1. Ir2NiS4 in #227, single Ni ↔ Ir site swap, charge: 0: ML-r²SCAN energy cost of swapping two nearby atoms 0.8 eV
2. amorphous Sn0.47Ge0.25Te0.2S0.08: ML-r2SCAN with HSE06's shift (remark: a learned potential made the glass; this method failed a lab check) predicted Tauc gap energy ET 0.3 eV